Estimated by a model fitted to DFT

Task: estimate the ML-HSE06 result for P on In's site next to a vacancy of O in bixbyite In2O3 in Ia-3.
Answer: binding energy (positive if they attract) (between neutral defects) 1.11 eV

Task: estimate the ML-predicted HSE06 result for O on the Si site complexed with a Hf-on-Si substitution (O_Si–Hf_Si) in alpha-quartz silicon(IV) oxide in P3221, No. 154 (remark: shallow levels aren't counted).
Answer: transition level above valence band (-1/-2) 5.19 eV

Task: estimate the ML-HSE06 result for Fe in an interstitial position complexed with a Ba-on-Al substitution (Fe_i–Ba_Al) in α-aluminum(III) oxide (remark: shallow levels aren't counted).
Answer: transition level above valence band (+4/+3) 0.01 eV

Task: estimate the surrogate HSE06 result for Nb on Ga's site next to Ti on Ga's site in zinc-blende GaP in F-43m.
Answer: binding energy (positive if they attract) (Nb_Ga(+2) + Ti_Ga(+1) → Nb_Ga–Ti_Ga(+3)) -0.6 eV

Q: What does ML-predicted r²SCAN give for Br interstitial migration in zincblende zinc telluride (charge state -1)?
A: The migration barrier is 0.83 eV.

Task: estimate the ML-estimated HSE06 result for O in an interstitial position complexed with an O-on-N substitution (O_i–O_N) in wurtzite gallium mononitride in P63mc, No. 186.
Answer: binding energy (positive if they attract) (O_N(+1) + O_i(0) → O_N–O_i(+1)) 0.4 eV

Task: estimate the estimated HSE06 result for a Ti-on-Si substitution complexed with a Cl-on-Si substitution (Ti_Si–Cl_Si) in 4H-carborundum.
Answer: binding energy (positive if they attract) (Cl_Si(+3) + Ti_Si(0) → Cl_Si–Ti_Si(+3)) 0.13 eV

Task: estimate the ML-predicted HSE06 result for a Se-on-P substitution complexed with a Ge-on-In substitution (Se_P–Ge_In) in ZB indium monophosphide (remark: shallow levels aren't counted).
Answer: transition level above valence band (+2/0) 1.28 eV